Formula  Symmetry  Theory  Elastic stiffness C66 [GPa]
orthorhombic Y-Tm-Mg compound Y3Tm2Mg3  Immm  ML-DFT-r2SCAN  42.4
orthorhombic S5 Si1 Sr2 Zn1  Pnma  ML-r2SCAN+rVV10 and r2SCAN  26.1
Ti5ScGa4  P4/mmm  ML-DFT-r2SCAN  64.4
orthorhombic Sc2Rh2Ga2C (scandium rhodium gallium carbide)  Pmmn  ML-DFT-r2SCAN  54.7
tetragonal Ba-Pt-Al compound BaPt4Al4  I4/m  ML-DFT-r2SCAN  39.6
Zr2Cr4Si5  Ibam  ML-DFT-r2SCAN  113.4
monoclinic Lu2 O12 Se3  C2/c  ML-DFT-r2SCAN  32.1
tetragonal B1 Ca1 Cu2 S4  I-42m  ML-DFT-r2SCAN  45.1
monoclinic TiW2O6 (titanium tungsten oxide)  P2_1  ML-r2SCAN+U  176.3
orthorhombic LaIrAs4 (lanthanum iridium arsenide)  Pmma  ML-DFT-r2SCAN  61.3
tetragonal ScMnFeGe2 (scandium manganese iron germanide)  I-4m2  ML-DFT-r2SCAN  86.6
orthorhombic Sr-Bi-Zn compound Sr4BiZn3  Pmm2  ML-DFT-r2SCAN  21.6
HfTi4C5  I4/mmm  ML-DFT-r2SCAN  203.3
CaY2ZrP4  P2/m  ML-DFT-r2SCAN  61.0
tetragonal Zn2Ga4Ge (zinc gallium germanide)  I4/mmm  ML-DFT-r2SCAN  23.2
Y2Sc4Sb7  Immm  ML-r2SCAN+rVV10  38.1
Pt6V2Mo  P-1  ML-DFT-r2SCAN  127.6
orthorhombic SrScZr2Sb4 (strontium scandium zirconium antimonide)  Imma  ML-DFT-r2SCAN  38.1
Sn2AsSe  P4mm  ML-r2SCAN+rVV10  54.3
CuNiMnSnSe4  I-4  ML-r2SCAN+rVV10  21.7
orthorhombic ScMgGaS4 (scandium magnesium gallium sulfide)  Imma  ML-DFT-r2SCAN  29.7
tetragonal Rh2AgGe (rhodium silver germanide)  P4/mmm  ML-DFT-r2SCAN  58.0
orthorhombic Be2 S4 Si1  Pmn2_1  ML-r2SCAN+rVV10  38.7
orthorhombic NdFeN2 (neodymium iron nitride)  Cmcm  ML-DFT-r2SCAN  80.5
orthorhombic B1 C3 Sc3  Cmcm  ML-DFT-r2SCAN  77.8
monoclinic Hf-Zr-Ti compound Hf2Zr4Ti  C2/m  ML-DFT-r2SCAN  41.1
CeMoO4Cl  C2/m  ML-r2SCAN+U  5.6
monoclinic As1 Au3 S1 Te1  P2_1/m  ML-r2SCAN+rVV10  10.5
tetragonal La-Ir-Pt-Ga compound LaIrPtGa2  P4/nmm  ML-DFT-r2SCAN  36.9
monoclinic Ho2NiPtC4 (holmium nickel platinum carbide)  Cm  ML-DFT-r2SCAN  64.2
La2CoSn4  Amm2  ML-DFT-r2SCAN  42.8
tetragonal B5 Co4 Fe1  P4/mmm  ML-DFT-r2SCAN  177.5